ML-r²SCAN+rVV10 with HSE06 band edges gives titanium aluminide (101) in contact with germanium dioxide (0001) (quartz structure) a barrier height ΦBn of 0.61 eV.